Approximate values from a learned model for materials that may not exist (not simulated directly):

crystal	space group	system	functional	remark	result
Re(0001) on BaO-ended BaZrO3(001) (cubic perovskite structure)	-	-	ML-r2SCAN+rVV10	this method failed a lab check	ideal work of separation (W_sep) 0.86 J/m^2
thallium cobalt fluoride Tl₂CoF₆	F4̄3m	-	ML-r²SCAN	-	electron effective mass 5.9 m_0
lutetium beryllium oxide Lu₂BeO₄	C2/m	Cu at the Be position (CuBe), under the most favorable growth conditions for the defect	ML-r2SCAN with HSE06 band edges	further charges may be stable	defect formation energy with E_F halfway between the VBM and CBM 0.54 eV
platinum niobium oxide PtNb₂O₇	C2	-	ML-r²SCAN	-	estimated band gap 1.02 eV
TiIr5	Cmmm	-	ML-r²SCAN	-	G-modulus 198 GPa
monolayer BiOCl on Ti(0001)	-	-	ML-r2SCAN+rVV10 with HSE06 band edges	this method failed a lab check	electron Schottky barrier 0.70 eV
β-(Al₀.₃₇₅Ga₀.₆₂₅)₂O₃/β-AlGaO₃ heterojunction on a (010) β-Al₀.₅Ga₁.₅O₃ substrate	-	-	an ML model of a dielectric-dependent hybrid+SOC	this method failed a lab check	ΔE_v (β-Al₀.₇₅Ga₁.₂₅O₃ relative to β-AlGaO₃) 0.03 eV
Ni	I4̄3m	dilute W impurity	ML-r²SCAN	-	solution energy referenced to the solute's elemental chemical potential -0.09 eV
cesium tantalum telluride Cs₃TaTe₄	Pnma	300 K	ML-r2SCAN+rVV10	-	κ_L (isotopically pure) 0.240 W/mK
potassium magnesium scandium sulfide K₄Mg₂Sc₂S₇	R3̄	-	ML-HSE06	-	high-frequency dielectric constant 4.30
NbO(PO4)	P-4m2	-	ML-HSE06	-	high-frequency dielectric constant 3.57
interface between LaNi₃ and GaN (0001)	-	-	ML-r²SCAN	-	interfacial energy per unit area (γ_int) 0.74 J/m^2
magnesium zinc selenide MgZnSe₂	Cm	Er at the Zn position (ErZn)	ML-HSE06	further charges may be stable; 4f levels left out	transition level ε(+/0) measured from the VBM 2.93 eV
Fe3Pd	Cmcm	(131) surface	ML-r²SCAN	-	WF 4.59 eV
Y₄GeRb₅	R3̄m	-	ML-optB86b-vdW	-	enthalpy of formation -0.03 eV atom⁻¹
cesium nickel fluoride CsNiF₃	Pm3̄m	-	ML-r2SCAN+U and HSE06	-	total (electronic + ionic) dielectric constant 6.11